Surrogate-model predictions

| compound | symmetry | case | theory | result |
|---|---|---|---|---|
| α-aluminum oxide | - | Cu–Sn complex (Cuᵢ–Sn_{Al}) | ML-estimated DFT-HSE06 | complex binding energy for (Sn_{Al}–Cuᵢ)⁴⁺ formed from Sn_{Al}⁺ + Cuᵢ³⁺ (positive = bound) -1.39 eV |
| wurtzite GaN | P63mc | Y on Ga's site next to Y on Ga's site | surrogate DFT-HSE06 | complex binding energy for neutral pair from neutral constituents (positive = bound) -0.11 eV |
| beta-gallium(III) oxide | C2/m | Na–Zr complex (Naᵢ–Zr_{Ga}) | surrogate DFT-HSE06 | complex binding energy for E_F at the CBM (positive = bound) -0.34 eV |
| bixbyite indium(III) oxide | Ia3̄ | Sn–Se complex (Sn_{In}–Se_{O}) | ML-DFT-HSE06 | complex binding energy for (Se_{O}–Sn_{In})⁷⁺ formed from Se_{O}⁶⁺ + Sn_{In}⁺ (positive = bound) -1.91 eV |